Approximate values from a learned model:

With ML-DFT-r2SCAN, we obtain for amorphous SiO2/HfO2 with an oxide layer of 75% Ta and 25% Al (remark: a learned potential made the glass; this method failed a lab check; the HfO2 is largely crystalline) a ΔVth of -0.032 V.
With ML-DFT-r2SCAN, we obtain for the a-SiO2/polonium oxide/a-HfO2 heterostructure with an interlayer cation sheet density of 10.9×10¹⁴ cm⁻² (remark: a learned potential made the glass; this method failed a lab check; the HfO2 is largely crystalline) a ΔVth of -0.844 V.
With ML-DFT-r2SCAN, we obtain for a-SiO2/a-HfO2 (oxide layer: 50% Dy + 50% Lu) (remark: a learned potential made the glass; this method failed a lab check; the HfO2 is largely crystalline) a ΔVth of -0.309 V.
With ML-DFT-r2SCAN, we obtain for the a-SiO2/thulium oxide/a-HfO2 heterostructure with an interlayer cation sheet density of 3.6×10¹⁴ cm⁻² (remark: a learned potential made the glass; this method failed a lab check; the HfO2 is largely crystalline) a ΔVth of -0.244 V.
With ML-DFT-r2SCAN, we obtain for a-SiO2/a-HfO2 (oxide layer: 50% Lu + 50% Pm) (remark: a learned potential made the glass; this method failed a lab check; the HfO2 is largely crystalline) a ΔVth of -0.399 V.
With ML-DFT-r2SCAN, we obtain for a-SiO2/a-HfO2 (oxide layer: 75% Zr + 25% Ce) (remark: a learned potential made the glass; this method failed a lab check; the HfO2 is largely crystalline) a ΔVth of -0.294 V.
Calculations on amorphous SiO2/HfO2 with an oxide layer of 50% Nb and 50% Ti with ML-DFT-r2SCAN (remark: a learned potential made the glass; this method failed a lab check; the HfO2 is largely crystalline) yield a ΔVth of -0.164 V.
Calculations on a-SiO2/a-HfO2 (oxide layer: 50% Tc + 50% Ga) with ML-DFT-r2SCAN (remark: a learned potential made the glass; this method failed a lab check; the HfO2 is largely crystalline) yield a ΔVth of -0.055 V.
Calculations on a-SiO2/a-HfO2 (oxide layer: 75% Dy + 25% Pa) with ML-DFT-r2SCAN (remark: a learned potential made the glass; this method failed a lab check; the HfO2 is largely crystalline) yield a ΔVth of -0.255 V.
With ML-DFT-r2SCAN, we obtain for a-SiO2/a-HfO2 (oxide layer: 50% Lu + 50% Dy) (remark: a learned potential made the glass; this method failed a lab check; the HfO2 is largely crystalline) a ΔVth of -0.308 V.
Calculations on a-SiO2/a-HfO2 (oxide layer: 75% Ce + 25% Ge) with ML-DFT-r2SCAN (remark: a learned potential made the glass; this method failed a lab check; the HfO2 is largely crystalline) yield a ΔVth of -0.467 V.
With ML-DFT-r2SCAN, we obtain for a-SiO2/a-HfO2 (oxide layer: 50% Ac + 50% Ra) (remark: a learned potential made the glass; this method failed a lab check; the HfO2 is largely crystalline) a ΔVth of -0.861 V.
Calculations on a-SiO2/a-HfO2 (oxide layer: 75% Be + 25% Rb) with ML-DFT-r2SCAN (remark: a learned potential made the glass; this method failed a lab check; the HfO2 is largely crystalline) yield a ΔVth of -0.564 V.
Calculations on a-SiO2/a-HfO2 (oxide layer: 50% Tm + 50% Nb) with ML-DFT-r2SCAN (remark: a learned potential made the glass; this method failed a lab check; the HfO2 is largely crystalline) yield a ΔVth of -0.081 V.
Calculations on a-SiO2/a-HfO2 (oxide layer: 75% Sm + 25% Sn) with ML-DFT-r2SCAN (remark: a learned potential made the glass; this method failed a lab check; the HfO2 is largely crystalline) yield a ΔVth of -0.395 V.
Calculations on a-SiO2/a-HfO2 (oxide layer: 75% P + 25% Ag) with ML-DFT-r2SCAN (remark: a learned potential made the glass; this method failed a lab check; the HfO2 is largely crystalline) yield a ΔVth of -0.787 V.
With ML-DFT-r2SCAN, we obtain for a-SiO2/a-HfO2 (oxide layer: 75% Y + 25% In) (remark: a learned potential made the glass; this method failed a lab check; the HfO2 is largely crystalline) a ΔVth of -0.330 V.
With ML-DFT-r2SCAN, we obtain for amorphous SiO2/HfO2 with an oxide layer of 50% Al and 50% Tm (remark: a learned potential made the glass; this method failed a lab check; the HfO2 is largely crystalline) a ΔVth of -0.090 V.
Calculations on a-SiO2/a-HfO2 (oxide layer: 50% Nd + 50% P) with ML-DFT-r2SCAN (remark: a learned potential made the glass; this method failed a lab check; the HfO2 is largely crystalline) yield a ΔVth of -0.439 V.
Calculations on amorphous SiO2/HfO2 with an oxide layer of 75% Sm and 25% Nb with ML-DFT-r2SCAN (remark: a learned potential made the glass; this method failed a lab check; the HfO2 is largely crystalline) yield a ΔVth of -0.357 V.
Calculations on amorphous SiO2/HfO2 with an oxide layer of 50% Ba and 50% Ga with ML-DFT-r2SCAN (remark: a learned potential made the glass; this method failed a lab check; the HfO2 is largely crystalline) yield a ΔVth of -0.747 V.
Calculations on a-SiO2/a-HfO2 (oxide layer: 75% Tl + 25% Rb) with ML-DFT-r2SCAN (remark: a learned potential made the glass; this method failed a lab check; the HfO2 is largely crystalline) yield a ΔVth of -1.406 V.
With ML-DFT-r2SCAN, we obtain for a-SiO2/a-HfO2 (oxide layer: 75% Pr + 25% Sr) (remark: a learned potential made the glass; this method failed a lab check; the HfO2 is largely crystalline) a ΔVth of -0.798 V.
Calculations on a-SiO2/a-HfO2 (oxide layer: 50% Cs + 50% U) with ML-DFT-r2SCAN (remark: a learned potential made the glass; this method failed a lab check; the HfO2 is largely crystalline) yield a ΔVth of -0.859 V.